The (0001) surface of SrMnTeO6 (P312) (from the bulk band edges) was studied in ML-r2SCAN+U, where its ionization potential equals 4.48 eV.

Within ML-HSE06 hybrid DFT, the (010) surface plane of Al1 In2 S6 Sc1 (P2<sub>1</sub>/c) (from the bulk band edges) is found to have an ionization potential of 7.13 eV.

The (102) surface plane of Be11 S12 Zn2 (I-4m2) (from the bulk band edges) was studied in ML-r2SCAN+rVV10, where its ionization potential equals 5.17 eV.

Within ML-r2SCAN+U, the (100) surface plane of Fe1 O4 Se1 (Pnma) (from the bulk band edges) is found to have an ionization potential of 7.37 eV.

Within ML-r2SCAN meta-GGA, the (010) surface of CrV3O6 (P1) (from the bulk band edges) is found to have an ionization potential of 4.48 eV.

Within ML-r2SCAN+rVV10, the (0001) surface plane of I1 Ni1 O6 Ra1 (P312) (from the bulk band edges) is found to have an ionization potential of 3.49 eV.

Within ML-r2SCAN meta-GGA, the (101) surface plane of O6 Pr1 Sc3 (P2<sub>1</sub>/m) (from the bulk band edges) (remark: 4f levels left out) is found to have an ionization potential of 6.52 eV.

Within ML-HSE06 hybrid DFT, the (001) surface plane of O4 Sr1 Te1 (I4<sub>1</sub>/a) (from the bulk band edges) is found to have an ionization potential of 8.54 eV.

Within ML-r2SCAN meta-GGA, the (100) surface plane of O7 Se2 Tl2 (P1) (from the bulk band edges) is found to have an ionization potential of 7.10 eV.

Within ML-HSE06 hybrid DFT, the (121) surface plane of Ag4 O5 Te1 (I4/m) (from the bulk band edges) is found to have an ionization potential of 6.39 eV.

Within ML-r2SCAN meta-GGA, the (011) surface plane of Mo2 O6 Pd1 (P2<sub>1</sub>/c) (from the bulk band edges) is found to have an ionization potential of 6.41 eV.

The (111) surface plane of S1 Zn1 (Cmcm) (from the bulk band edges) was studied in ML-r2SCAN+rVV10, where its ionization potential equals 6.08 eV.

The (20-1) surface plane of Bi3 Ga1 Se8 Sn2 (C2/m) (from the bulk band edges) was studied in ML-r2SCAN+rVV10, where its ionization potential equals 4.81 eV.

Within ML-r2SCAN meta-GGA, the (210) surface plane of Na4 O4 Si1 (P-42<sub>1</sub>c) (from the bulk band edges) is found to have an ionization potential of 4.29 eV.

Within ML-HSE06 hybrid DFT, the (010) surface plane of In2 Mg3 Se6 (Cc) (from the bulk band edges) is found to have an ionization potential of 6.52 eV.

Within ML-r2SCAN meta-GGA, the (10-11) surface plane of As2 Ca1 Cd2 (P-3m1) (from the bulk band edges) is found to have an ionization potential of 4.00 eV.

The (001) surface plane of Ca2 F2 O2 Zn1 (I4/mmm) (from the bulk band edges) was studied in ML-HSE06 hybrid DFT, where its ionization potential equals 4.80 eV.

The (0001) surface of Mg2AuO2Cl (R-3m) (from the bulk band edges) was studied in ML-r2SCAN meta-GGA, where its ionization potential equals 6.71 eV.

Within ML-HSE06 hybrid DFT, the (110) surface plane of Nd1 O7 Sb2 Tl1 (P2<sub>1</sub>/c) (from the bulk band edges) (remark: 4f levels left out) is found to have an ionization potential of 6.63 eV.

Within ML-r2SCAN+rVV10, the (110) surface plane of Al2 As4 Ca3 (Pnnm) (from the bulk band edges) is found to have an ionization potential of 3.78 eV.

The (123) surface plane of Ni1 O4 S1 (Immm) (from the bulk band edges) was studied in ML-HSE06 hybrid DFT, where its ionization potential equals 9.19 eV.

Within ML-r2SCAN+rVV10, the (10-11) surface plane of Ge1 Rb2 S7 Si1 (R-3) (from the bulk band edges) is found to have an ionization potential of 5.04 eV.

Within ML-r2SCAN meta-GGA, the (0001) surface plane of Ca2 O8 Pu3 (R-3m) (from the bulk band edges) is found to have an ionization potential of 3.22 eV.

Within ML-r2SCAN meta-GGA, the (110) surface of Ga2SnS (I-42d) (from the bulk band edges) is found to have an ionization potential of 4.89 eV.